README: all listed values are machine-learned estimates of what the stated method would give and should not be cited as calculations or measurements. Some random noise has been added.

If you need the interfacial segregation energy for the B interstitial in the interfacial region of HfRh/Si(001) (remark: an idealized interface), ML-r2SCAN gives -2.93 eV.
The ML-r2SCAN number for the best-site segregation energy (interface minus semiconductor interior) of NiSi2 on Ge(111) with one In atom in place of a host Ge atom at the interface (remark: an idealized interface) is -0.7 eV.
The ML-r2SCAN number for the bulk-to-interface transfer energy (dopant energy at the best interface site minus that in the semiconductor) of Ga on a host lattice site at the Si(001) face beneath a layer of Ni3Ge (remark: an idealized interface) is -1.22 eV.
[ML-r2SCAN] The bulk-to-interface transfer energy (dopant energy at the best interface site minus that in the semiconductor) for the TiPdGe/Si(001) interface with B occupying one Si site (remark: an idealized interface) is -0.7 eV.
As for one Se atom in place of a host Si atom at the junction of NiGa (CsCl type) and SiGe(001) (remark: an idealized interface), the segregation energy per dopant atom with ML-r2SCAN comes out at -1.6 eV.
Density functional theory with ML-r2SCAN puts the best-site segregation energy for a single N atom replacing Si at the interface between Si0.2Ti0.8O2 and SiGe(001) (remark: an idealized interface; a learned potential made the glass) at -1.2 eV.
For the W_i defect at the buried interface of Hf4CuSi4 (relaxed from COD 7213544)-covered SiGe(110) (remark: an idealized interface), the interface segregation energy expected from ML-r2SCAN is about -2.32 eV.
For the segregation energy (dopant energy at the best interface site minus that inside the semiconductor) for LaSe on Si(111) with C occupying one Si site at the interface (remark: an idealized interface), the ML-r2SCAN value is -0.37 eV.
Property: dopant segregation energy; system: substitutional S on the Si site at the buried interface of LaH2-covered Si(111) (remark: an idealized interface); ML-r2SCAN value: -1.81 eV.
ML-r2SCAN puts the interface segregation energy for Ga at a site normally held by Si at the junction of Ta0.6Si0.4O2.3 and Si(001) (remark: an idealized interface; a learned potential made the glass) at -0.20 eV.
